Properties predicted by machine learning for materials that may not exist (not first-principles results):

Formula, Space group, Case, Functional, Remark, Result
tetragonal TiBr3F, I41/a, -, ML-r2SCAN+rVV10, -, hole mass 2.99 m_e
Tc (10-11)/La2SiO5 (100) contact, -, -, ML-r2SCAN+rVV10 with HSE06 band edges, this method failed a lab check, electron barrier 2.24 eV
hexagonal InZrSbO6, P6322, -, ML-r2SCANh, -, static dielectric constant 15.6
tetragonal Ca2InNbO6, P4/mmm, -, ML-DFT (r2SCAN), -, shear modulus 70 GPa
Ba2Pd3ZnTl2In2, Pm, (010) surface, ML-DFT (r2SCAN), -, surface energy 0.70 J/m²
triclinic Mg4Tl2SbPO11, P-1, -, ML-DFT (r2SCAN), -, hole mass 3.5 m_e
TiN (100)/SnS2 monolayer junction, -, -, ML-r2SCAN+rVV10, -, unrelaxed work of separation 1.21 J/m²
Li (110) on a NiGe (111) substrate, -, -, ML-r2SCAN+rVV10, this method failed a lab check, work of separation 2.16 J/m²
trigonal CrGeO5, P3m1, -, ML-hybrid DFT (HSE06), -, estimated band gap 2.68 eV
"amorphous iron-palladium-phosphorus (34 at.% Fe, 29 at.% Pd and 37 at.% P)", -, -, ML-DFT (r2SCAN), a learned potential made the glass, density 7.25 g/cm³
N solute in Mo at 550 K, -, -, ML-DFT (r2SCAN), -, free energy of segregation to grain boundaries -2.17 eV
orthorhombic SrCaSc12Se4, Cmmm, -, ML-r2SCAN+rVV10, -, formation energy -0.80 eV per atom